Rough figures, taken from calculations and perturbed at random.

For the dopant energy in bulk Si relative to bulk Si0.75Ge0.25 of substitutional Al on Ge or Si sites at the Si/Si0.75Ge0.25(001) heterointerface (1.66×10¹⁴ per cm²) (remark: the alloy is an ordered stand-in), approximate r²SCAN yields 0.12 eV.
For the F interstitial at the interface between GaP and the Si(001) substrate (1.69×10¹⁴ per cm²), the approximate HSE dopant energy difference (GaP interior minus Si interior) is 0.34 eV.
With exchange and correlation described by approximate r²SCAN, the site-energy difference ΔE (Al0.25Ga0.75As interior − GaAs interior) for phosphorus substituted for arsenic at the interface of Al0.25Ga0.75As grown on GaAs(001) (1.56×10¹⁴ per cm²) is 0.05 eV.
Checked the approximate HSE site-energy difference ΔE (AlN interior − GaN interior) for B in place of Al or Ga at the interface of AlN on GaN(0001) (2.85×10¹⁴ per cm²) and got about 0.13 eV.
Checked the approximate r²SCAN site-energy difference ΔE (Al0.25Ga0.75As interior − GaAs interior) for O in place of As at the interface of Al0.25Ga0.75As on GaAs(001) (1.56×10¹⁴ per cm²) and got -0.5 eV.
This section concerns antimony substituted for arsenic at the interface of Al0.5Ga0.5As grown on GaAs(001) (1.56×10¹⁴ per cm²), whose site-energy difference ΔE (Al0.5Ga0.5As interior − GaAs interior) in approximate HSE is about 0.2 eV.
The dopant energy difference (Si0.5Ge0.5 interior minus Si interior) that approximate r²SCAN assigns to the H interstitial at the interface between Si0.5Ge0.5 and the Si(110) substrate (1.19×10¹⁴ per cm²) (remark: the alloy is an ordered stand-in) is about 0.1 eV.
Applied to beryllium sitting on aluminum or gallium sites where the Al0.25Ga0.75As layer meets the underlying GaAs(001) (1.56×10¹⁴ per cm²), approximate r²SCAN gives the site-energy difference ΔE (Al0.25Ga0.75As interior − GaAs interior) as about 0.00 eV.
The short answer is that the approximate HSE dopant energy in bulk Ge relative to bulk Si0.25Ge0.75 for interstitial Cl at the Ge/Si0.25Ge0.75(001) interface (1.59×10¹⁴ per cm²) (remark: another sort of site lies lower; the alloy is an ordered stand-in) is 0.18 eV.
When the Li interstitial at the interface between Si0.75Ge0.25 and the Si(001) substrate (1.69×10¹⁴ per cm²) (remark: the alloy is an ordered stand-in) is treated with approximate r²SCAN, the dopant energy difference (Si0.75Ge0.25 interior minus Si interior) is about -0.14 eV.
Question: For the Li interstitial at the interface between GaAs and the Ge(001) substrate (1.55×10¹⁴ per cm²), what is the dopant energy difference (GaAs interior minus Ge interior) in approximate HSE? Answer: 0.1 eV.
For the transfer energy from bulk Si to bulk Ge for the Li interstitial at the interface between Ge and the Si(001) substrate (1.69×10¹⁴ per cm²), the approximate r²SCAN value is 0.15 eV.
With approximate r²SCAN, the site-energy difference ΔE (In0.5Ga0.5P interior − GaAs interior) for manganese sitting on gallium or indium sites where the In0.5Ga0.5P layer meets the underlying GaAs(001) (1.56×10¹⁴ per cm²) is about -0.33 eV.
The approximate r²SCAN prediction for the dopant energy difference (GaAs interior minus Ge interior) of the F interstitial at the interface between GaAs and the Ge(001) substrate (1.55×10¹⁴ per cm²) is about -0.22 eV.
